These calculated values have been blurred a little, so none is exact.

We report the approximate DFT-HSE06 impurity segregation energy (interface minus bulk In0.5Ga0.5P) for Mg replacing Al, Ga or In at the interface of In0.5Al0.5P grown on (001) In0.5Ga0.5P (1.55×10¹⁴/cm²) as about 0.03 eV.
With the approximate DFT-r2SCAN functional, the ΔE_seg (bulk Ge → interface) for Ge on (001)-oriented Si0.25Ge0.75 with Zn occupying Ge or Si lattice sites at the interface (0.79×10¹⁴/cm²) (remark: the alloy is an ordered stand-in) works out to about 0.06 eV.
When O as an interstitial at the interface of Ge on Si(110) (1.59×10¹⁴ per cm²) is treated with approximate DFT-r2SCAN, the ΔE_seg (bulk Si → interface) is -0.03 eV.
Next is Mn substituting for Al or Ga at the Al0.5Ga0.5As/GaAs(001) interface (1.56×10¹⁴/cm²), where approximate DFT-r2SCAN puts the impurity segregation energy (interface minus bulk GaAs) at 0.03 eV.
The approximate DFT-HSE06 value of the impurity segregation energy (interface minus bulk InP) for Fe substituting for Al or In at the In0.5Al0.5As/InP(001) interface (1.43×10¹⁴/cm²) is 0.0 eV.
If you need the impurity segregation energy (interface minus bulk InP) for O substituting for As or P at the In0.5Ga0.5As/InP(001) interface (1.43×10¹⁴/cm²), approximate DFT-r2SCAN gives -0.02 eV.
Approximate DFT-r2SCAN impurity segregation energy (interface minus bulk AlAs) for Zn substituting for Al or Ga at the AlAs/GaAs(001) interface (1.56×10¹⁴/cm²): -0.25 eV.
Turning to In_Ge or In_Si at the interface between Si and the Si0.75Ge0.25(001) substrate (1.66×10¹⁴/cm²) (remark: the alloy is an ordered stand-in), the approximate DFT-r2SCAN impurity segregation energy (interface minus bulk Si0.75Ge0.25) amounts to -0.08 eV.
In this work, the ΔE_seg (bulk Si → interface) for an interstitial lithium impurity at the film-substrate interface of Si0.75Ge0.25 on Si(110) (1.19×10¹⁴/cm²) (remark: the alloy is an ordered stand-in) at the approximate DFT-r2SCAN level is about -0.08 eV.
The approximate DFT-HSE06 functional places the impurity segregation energy (interface minus bulk Si0.5Ge0.5) for phosphorus substituted for germanium or silicon at the interface of Si0.5Ge0.5 grown on Si(111) (1.95×10¹⁴/cm²) (remark: the alloy is an ordered stand-in) at about -0.14 eV.
For Na_i at the Si/Si0.75Ge0.25(001) heterointerface (1.66×10¹⁴/cm²) (remark: the alloy is an ordered stand-in), the impurity segregation energy (interface minus bulk Si0.75Ge0.25) at the approximate DFT-r2SCAN level of theory is about 0.0 eV.
For Zn_Ge or Zn_Si at the interface between Si and the Si0.75Ge0.25(001) substrate (1.66×10¹⁴/cm²) (remark: the alloy is an ordered stand-in), the ΔE_seg (bulk Si → interface) at the approximate DFT-HSE06 level of theory is about -0.36 eV.
For Zn substituting for Ge or Si at the interface between Si0.5Ge0.5 and the Ge(001) substrate (1.55×10¹⁴/cm²) (remark: the alloy is an ordered stand-in), approximate DFT-HSE06 gives the ΔE_seg (bulk Ge → interface) as about 0.1 eV.
Evaluating the impurity segregation energy (interface minus bulk In0.5Ga0.5P) for Cu_i at the In0.5Al0.5P/In0.5Ga0.5P(001) heterointerface (1.55×10¹⁴/cm²) with approximate DFT-HSE06 gives 0.0 eV.
Approximate DFT-r2SCAN predicts the impurity segregation energy (interface minus bulk In0.5Ga0.5P) for H as an interstitial at the interface of In0.5Ga0.5P on GaAs(001) (1.56×10¹⁴ per cm²) to be 0.0 eV.
